* W(110) on a diamond-structured C(111) substrate: ML-r2SCAN+rVV10 with HSE06 band edges electron Schottky barrier 4.05 eV
* cubic Ag7Po4 (space group P-43m), (100) surface: an ML model of the study of adsorption in HSE06+D4 (starting from r2SCAN's structures) ΔE_H* (HSE06+D4) 0.13 eV
* monoclinic Ga11Ta5O28 (space group C2/m): ML-r²SCAN effective mass of electrons 2.03 m_e
* Zr(0001) on ZrO2(001) (tetragonal zirconia structure): ML-r2SCAN+rVV10 with HSE06 band edges electron Schottky barrier 0.95 eV